Values estimated by a neural network for materials that may not exist:

* rhombohedral CdCl₂(0001)/cubic PbSe(100) stack: ML-r2SCAN+rVV10 with HSE06 band edges valence offset (film less substrate) -4.4 eV